We take the ML-estimated elastic stiffness c_11 of Si0.148Ge0.592V0.21O2 to be 122 GPa.
We take the ML-estimated enthalpy of formation of BiSe0.48S0.52I to be -0.38 eV/atom.